crystal	theory	result
ZnWO4(110)/AlInP2(112) [zincblende (110)] heterointerface	ML-r2SCAN+rVV10 with HSE06 band edges	valence band offset Ev(ZnWO4) − Ev(AlInP2) -2.91 eV
SrSnO3(010)/TaON(111) heterointerface	ML-r2SCAN+rVV10 with HSE06 band edges	valence band offset Ev(SrSnO3) − Ev(TaON) -0.86 eV